Surrogate-model predictions

Within ML-predicted r2SCAN, the interstitial Br atom in charge state +1 in bulk 2H-WS2 is found to have a kinetic barrier to long-range diffusion of 0.69 eV.
Within ML-HSE06, Fe on In's site next to interstitial Li in bixbyite In2O3 (space group Ia-3) is found to have a charge-conserving binding energy for Fe_In(0) + Li_i(+1) → Fe_In–Li_i(+1) of 0.11 eV.